Values estimated by a neural network for real and hypothetical materials:

We ran ML-r2SCAN on a (001)-oriented InWO3 surface (C2/m) and found that its E_surf is 0.30 J m-2.
When the (100) surface of Ti4NbIn3 (I4/mmm) is calculated with ML-r2SCAN, the E_surf is 1.69 J m-2.
When a (111)-oriented Zr3Ti3B2C surface (Fm-3m) is calculated with ML-r²SCAN+rVV10, the E_surf is 2.33 J m-2.
When a (010)-oriented NiAu2TaTe4 surface (Pma2) is calculated with ML-r²SCAN+rVV10, the E_surf is 0.24 J m-2.
When a (110)-oriented Ba3AlP3 surface (Cmce) is calculated with ML-r2SCAN, the E_surf is 0.54 J m-2.
We ran ML-r2SCAN on a (112)-oriented Ca3In4O8 surface (I4/mmm) and found that its E_surf is 0.66 J m-2.
We ran ML-r2SCAN on a (110)-oriented HgAl2SiAs4 surface (I-42m) and found that its E_surf is 0.67 J m-2.
We ran ML-r²SCAN+rVV10 on a (111)-oriented SrCo2Si2 surface (Fddd) and found that its E_surf is 1.43 J m-2.
When the (011) surface of CuP2 (P21/c) is calculated with ML-r²SCAN+rVV10, the E_surf is 0.98 J m-2.
We ran ML-r2SCAN on a (110)-oriented Fe3Ni4Zn8 surface (Pm-3m) and found that its E_surf is 1.66 J m-2.
When the (110) surface of RbMgBO3 (P21/c) is calculated with ML-r2SCAN, the E_surf is 0.60 J m-2.
When a (001)-oriented Ca2CoSbO6 surface (P2_1/c) is calculated with ML-r2SCAN, the E_surf is 1.32 J m-2.
When a (211)-oriented B3 SrTe surface is calculated with ML-r2SCAN, the E_surf is 0.41 J m-2.
When a (100)-oriented Ca2CuNbO6 surface (P2_1/c) is calculated with ML-r2SCAN, the E_surf is 1.24 J m-2.
When the (101) surface of AgInTeSe (I212121) is calculated with ML-r²SCAN+rVV10, the E_surf is 0.42 J m-2.
We ran ML-r2SCAN on the (112) surface of Cs3MnCl5 (I4/mcm) and found that its E_surf is 0.17 J m-2.